In place of calculations or measurements, all entries below give a machine-learned model's estimate of what the named method would yield. Some random noise has been added.

Estimated binding energy for the 1NN complex of one O atom in an interstitial position with the Nb-on-Ge substitution in Ge (remark: all defects neutral) (ML-predicted HSE06): 2.53 eV.
Note on a vacancy with two Ga and one Mg on neighbouring lattice sites in Si (Fd-3m): total complex binding energy (summed formation energies of the neutral constituents minus that of the neutral cluster) with ML-predicted HSE06 is about 4.8 eV.
Property: neutral complex binding energy; system: a defect pair in SiGe with a single F atom replacing Ge next to Pd on the Ge sublattice; ML-predicted HSE06 value: 1.28 eV.
The ML-predicted HSE06 trap binding energy (last interstitial only, all species neutral, positive if trapped) for one Al atom in an interstitial position trapped by a cluster of four Se substituted next to a vacancy in germanium is 1.9 eV.
The predicted stepwise interstitial binding energy for an extra N atom between lattice sites trapped by the Sb4V cluster in silicon (remark: all defects neutral), using ML-predicted HSE06, is 0.4 eV.
For the first-neighbour pair formed by one Ba atom in place of a host Si atom and Ag on the Ge sublattice in SiGe, ordered as zinc blende (the real alloy is random), the neutral complex binding energy expected from ML-predicted HSE06 is 1.7 eV.
We consider the defect in Ge made by adding a single Fe interstitial to a vacant site bordered by four Sb in substitutional positions, for which the ML-predicted HSE06 interstitial binding energy (relative to the existing neutral cluster and a distant neutral interstitial, positive if bound) is about 2.3 eV.
ML-predicted HSE06 predicts the total vacancy-dopant binding energy for a vacancy decorated with three In and one Ga on adjacent substitutional sites in germanium (remark: all defects neutral) to be 3.4 eV.
The ML-predicted HSE06 prediction for the incremental interstitial binding energy of an extra S atom between lattice sites bound to a vacancy whose nearest neighbours include three Si in germanium (remark: all defects neutral) is 3.5 eV.
We report the ML-predicted HSE06 binding energy (drop in energy from two distant neutral defects to one neutral pair) for Li at an interstitial site and one Ni atom in an interstitial position in adjacent positions in the SiGe lattice as 1.3 eV.
The binding energy (separated minus paired, all defects neutral) obtained with ML-predicted HSE06 for a single Mg atom replacing Si as a nearest neighbour of Cd occupying one Si site in silicon is 1.2 eV.
For a system consisting of H on the Ge sublattice as a nearest neighbour of an interstitial Hf atom in SiGe, ordered as zinc blende (the real alloy is random), the ML-predicted HSE06 pair dissociation energy (energy needed to split the neutral pair into isolated neutral defects) is 3.1 eV.
For an interstitial Au atom bound to a vacancy with four S on neighbouring lattice sites in Si, the interstitial detachment energy (cost of moving the added interstitial far from the cluster, all species neutral) at the ML-predicted HSE06 level of theory is 1.67 eV.
Our ML-predicted HSE06 estimate of the total cluster binding energy for a monovacancy with two P substituted in its first shell in Ge (Fd-3m) (remark: all defects neutral) is about 2.6 eV.
In this work, the association energy (energy released on pairing, with all species neutral) for the nearest-neighbour pair of Cl substituting for Ge and substitutional Br on the Ge site in Ge at the ML-predicted HSE06 level is 2.3 eV.
[ML-predicted HSE06] The pair binding energy (neutral charge states, negative if unbound) for Ge with Cr substituting for Ge sitting right next to N on a host lattice site is 2.15 eV.
